# Values estimated by a neural network for real and hypothetical materials

With ML-r2SCAN shifted to the HSE06 gap, we obtain for Ca4AsS2F [I4/mmm] an ordinary index n_o at 589 nm (E ⊥ c) of 2.55. With ML-r2SCAN with HSE06 band edges, we obtain for Ga_Si in GaBe5Si5N11 [F222] (at the allowed chemical potentials that minimize its formation energy) (remark: further charges may be stable) an E_form at the VBM (q = 0) of 2.16 eV.